Fe5Ge5P3N2O5 (space group Cmc2_1) by ML-HSE06 hybrid DFT → estimated band gap 0.13 eV